InI₂Br (C2/m) | ML-DFT-HSE06 | predicted band gap 2.74 eV
VAu₂/c-BN(001) stack | ML-r2SCAN with HSE06 band edges (remark: this method failed a lab check) | electron barrier 3.12 eV
NiGeN₂ (P6₃/mmc) | ML-DFT-r2SCAN (remark: without LO-TO splitting) | highest zone-center phonon 746 cm-1
Al₈Ni₇AuF₄₃ (Cmcm), Si_Al defect | ML-DFT-HSE06 (remark: further charges may be stable) | transition level above valence band (0/-1) 3.73 eV